Rough figures, taken from calculations and perturbed at random

We ran approximate HSE06 on the Mg-on-Sc substitution paired with the Mg_Sc substitutional defect at nearest-neighbour distance in bixbyite Sc2O3 and found that its binding energy of the -2 complex is -0.44 eV.